Machine-learning estimates, not calculations

We ran surrogate HSE06 on Se at a site normally held by O with one Sc atom in place of a host Hf atom as its nearest neighbour in m-HfO2 and found that its reaction energy gain for Sc_Hf(-1) + Se_O(+2) → Sc_Hf–Se_O(+1) is 1.01 eV.

When an aluminum atom occupying a carbon site paired with phosphorus replacing a carbon atom in 4H-SiC is calculated with ML-HSE06, the pair binding energy at total charge +2 is -0.11 eV.

When Ca occupying one Al site paired with one Si atom in place of a host Al atom at nearest-neighbour distance in θ-Al2O3 is calculated with ML-HSE06 (remark: shallow levels aren't counted), the location of ε(+2/+1) above the valence band edge is 0.04 eV.